Q: What does ML-r²SCAN give for largely disordered Ru3Sr on amorphous Al2O3 (remark: a learned potential made the glass)?
A: The unrelaxed work of adhesion is 3.06 J/m2.

Task: estimate the ML-r²SCAN result for a crystalline W3PdC4 gate on a-Al2O3, interfacial oxygen 7 nm⁻² (remark: a learned potential made the glass).
Answer: unrelaxed work of adhesion 1.66 J/m2

Task: estimate the ML-r²SCAN result for a crystalline NbZrN2 gate on a-HfO2, interfacial oxygen 7 nm⁻² (remark: a learned potential made the glass).
Answer: unrelaxed work of adhesion 4.44 J/m2

Q: What does ML-r²SCAN give for a Ta3Sb gate on a-ZrO2, interfacial oxygen 4.5 nm⁻² (remark: a learned potential made the glass)?
A: The unrelaxed work of adhesion is 2.78 J/m2.

Task: estimate the ML-r²SCAN result for a largely disordered CaNb gate on a-HfO2, interfacial oxygen 4.5 nm⁻² (remark: a learned potential made the glass).
Answer: unrelaxed work of adhesion 3.37 J/m2

Q: What does ML-r²SCAN give for largely disordered PtSc on amorphous ZrO2 (remark: a learned potential made the glass)?
A: The unrelaxed work of adhesion is 4.32 J/m2.

Task: estimate the ML-r²SCAN result for a Ba3Ca gate on a-ZrO2 (remark: a learned potential made the glass).
Answer: unrelaxed work of adhesion 3.04 J/m2

Task: estimate the ML-r²SCAN result for crystalline Zn3TiN4 on amorphous SiO2 (remark: a learned potential made the glass).
Answer: unrelaxed work of adhesion 1.34 J/m2